Machine-learning estimates, not calculations

When tetragonal niobium arsenide (103) deposited on M'-GdTaO4 (010) is calculated with ML-r2SCAN+rVV10 (remark: this method failed a lab check: work of separation), the work of separation W_sep is 0.89 J/m^2.

We ran ML-r2SCAN+rVV10 on I4/mcm TiSb2(101) on Im-3m Ta(100) and found that its work of separation W_sep is 3.27 J/m^2.

When tetragonal K2MgH4 (001) deposited on tetragonal praseodymium oxyiodide (001) is calculated with ML-r2SCAN+rVV10, the work of separation W_sep is 0.14 J/m^2.

We ran ML-r2SCAN+rVV10 on the beryllium (0001)/hafnium carbide (110) interface (remark: this method has passed no lab check, and failed one on pairs that react) and found that its work of separation W_sep is 3.92 J/m^2.

When fcc rhodium (110) deposited on tantalum nitride (11-20) (P-6m2) is calculated with ML-r2SCAN+rVV10, the work of separation W_sep is 4.19 J/m^2.

We ran ML-r2SCAN+rVV10 on Cmcm NiB(111) on I4/mcm CuAl2(211) and found that its work of separation W_sep is 2.71 J/m^2.

We ran ML-r2SCAN+rVV10 on B20 PdGa (100) deposited on rhombohedral boron (01-12) (remark: this method failed a lab check: work of separation) and found that its work of separation W_sep is 3.12 J/m^2.

We ran ML-r2SCAN+rVV10 on Pnnm CrB4(101) on P63/mmc BaAgP(10-10) (remark: this method failed a lab check: work of separation) and found that its work of separation W_sep is 0.95 J/m^2.

We ran ML-r2SCAN+rVV10 on hexagonal cadmium (0001) deposited on orthorhombic hafnium pentatelluride (010) and found that its work of separation W_sep is 0.37 J/m^2.

When tetragonal copper dialuminide (101) deposited on rhombohedral HgIn (10-14) is calculated with ML-r2SCAN+rVV10, the work of separation W_sep is 1.58 J/m^2.

When CsCl-type SmRh (110) deposited on cubic silicon (110) is calculated with ML-r2SCAN+rVV10 (remark: this method failed a lab check: work of separation), the work of separation W_sep is 2.82 J/m^2.

When hexagonal Hf5Al3N (10-10) deposited on cubic scandium trialuminide (100) is calculated with ML-r2SCAN+rVV10, the work of separation W_sep is 2.82 J/m^2.